Task: estimate the ML-HSE06+SOC result for the In₀.₀₆₂₅Al₀.₈₇₅Ga₀.₀₆₂₅Sb/InGaSb (25% In) heterojunction (substrate: Al₀.₅Ga₀.₅Sb(001)) (remark: this method failed a lab check).
Answer: hole barrier from the first layer into the second -0.4 eV

Task: estimate the ML-HSE06+SOC result for the AlGaSb (12.5% Al)/InP heterojunction (substrate: InP(001)) (remark: this method failed a lab check).
Answer: hole barrier from the first layer into the second 1.2 eV

Q: What does ML-HSE06+SOC give for In0.8125Ga0.1875As/AlAs0.1875Sb0.8125 on Al0.5625Ga0.4375Sb(001) (remark: this method failed a lab check)?
A: The hole barrier from the first layer into the second is 0.0 eV.

Q: What does ML-HSE06+SOC give for the MgS/InGaAs (43.75% In) heterojunction (substrate: InP(001)) (remark: this method failed a lab check)?
A: The hole barrier from the first layer into the second is -2.2 eV.

Task: estimate the ML-HSE06+SOC result for the InGaAs (68.75% In)/In₀.₈₇₅Ga₀.₁₂₅As₀.₈₁₂₅P₀.₁₈₇₅ heterojunction (substrate: AlP₀.₃₇₅Sb₀.₆₂₅(001)) (remark: this method failed a lab check).
Answer: hole barrier from the first layer into the second 0.0 eV

Task: estimate the ML-HSE06+SOC result for Al0.5625Ga0.4375Sb/In0.4375Ga0.5625Sb on In0.375Ga0.625Sb(001) (remark: this method failed a lab check).
Answer: hole barrier from the first layer into the second -0.2 eV

Q: What does ML-HSE06+SOC give for the GaAsSb (81.25% Sb)/InPSb (12.5% Sb) heterojunction (substrate: GaSb(110)) (remark: this method failed a lab check)?
A: The hole barrier from the first layer into the second is 0.6 eV.

Task: estimate the ML-HSE06+SOC result for the InGaP (43.75% In)/InAlAs (25% In) heterojunction (substrate: In₀.₀₉Ga₀.₉₁As(001)) (remark: this method failed a lab check).
Answer: hole barrier from the first layer into the second -0.1 eV